At the ML-r2SCAN+U level, CdNiCl4 [Imma] shows a me* of 5 mₑ.
At the ML-r2SCAN+rVV10 level, amorphous Hf95Mg5 oxynitride with 55% N (remark: a learned potential made the glass) shows an E_form of -2.6 eV per atom.
According to ML-DD-RSH-CAM, Zn_In in spinel MgIn2S4 (remark: further charges may be stable) has an acceptor ionization energy (-/0) of 1.0 eV.
At the ML-r2SCAN+rVV10 level, a (100)-oriented AgCuTiTe3 surface [C2/m] (from the bulk band edges) shows an ionization potential (IP) of 4.7 eV.
At the ML-r2SCAN level, Ba5Ca5LaYMg8 [P-42m] shows a modulus of rigidity of 11 GPa.
According to ML-r2SCAN, AlZnGa2Ni4Au4 [C2/m] has a modulus of rigidity of 34 GPa.
At the ML-r2SCAN level, Nb3Se4 on β-Ga2O3(100) shows an interfacial energy of 0.5 J m⁻².
According to ML-r2SCAN with HSE06 band edges, C_N in Ca(N3)2 [Fddd] (remark: further charges may be stable) has an acceptor ionization energy (-/0) of 1.9 eV.